Estimates for ideal, clean interfaces

{"formula": "Dy(10-10) [P6_3/mmc] deposited on ScPt3(100) [Pm-3m]", "xc": "ML-estimated r2SCAN+rVV10", "work of separation W_sep [J m⁻²]": 4.29}
{"formula": "P-6m2 WC(10-10) on Pnnm FeP2(001)", "xc": "ML-estimated r2SCAN+rVV10", "remark": "this method failed a lab check: work of separation", "work of separation W_sep [J m⁻²]": 3.53}
{"formula": "Pm-3m NdZn(110) on Pnnm FeAs2(010)", "xc": "ML-estimated r2SCAN+rVV10", "remark": "this method failed a lab check: work of separation", "work of separation W_sep [J m⁻²]": 2.08}
{"formula": "ZrTe2(0001) [P-3m1] deposited on Ra(100) [Im-3m]", "xc": "ML-estimated r2SCAN+rVV10", "work of separation W_sep [J m⁻²]": 0.96}
{"formula": "TiO(201) [C2/m] deposited on NaInSe2(10-14) [R-3m]", "xc": "ML-estimated r2SCAN+rVV10", "remark": "this method failed a lab check: work of separation", "work of separation W_sep [J m⁻²]": 2.05}
{"formula": "NbC(100) [Fm-3m] deposited on RbCl(100) [Fm-3m]", "xc": "ML-estimated r2SCAN+rVV10", "remark": "this method failed a lab check: work of separation", "work of separation W_sep [J m⁻²]": 0.41}
{"formula": "Al4CO4(010) [Cmc2_1] deposited on Rh2S3(100) [Pbcn]", "xc": "ML-estimated r2SCAN+rVV10", "work of separation W_sep [J m⁻²]": 0.92}
{"formula": "Ca3PN(110) [Pm-3m] deposited on IrSb3(110) [Im-3]", "xc": "ML-estimated r2SCAN+rVV10", "work of separation W_sep [J m⁻²]": 1.67}
{"formula": "K(110) on VC(110) (rock salt structure)", "xc": "ML-estimated r2SCAN+rVV10", "remark": "this method has passed no lab check, and failed one on pairs that react", "work of separation W_sep [J m⁻²]": 1.33}
{"formula": "Na(110) [Im-3m] deposited on Dy(10-11) [P6_3/mmc]", "xc": "ML-estimated r2SCAN+rVV10", "work of separation W_sep [J m⁻²]": 0.9}
{"formula": "Zr5Al3C(10-11) [P6_3/mcm] deposited on CsF(110) [Fm-3m]", "xc": "ML-estimated r2SCAN+rVV10", "remark": "this method failed a lab check: work of separation", "work of separation W_sep [J m⁻²]": 1}
{"formula": "VN(100) [Fm-3m] deposited on Nb3Pt(110) [Pm-3n]", "xc": "ML-estimated r2SCAN+rVV10", "work of separation W_sep [J m⁻²]": 3.81}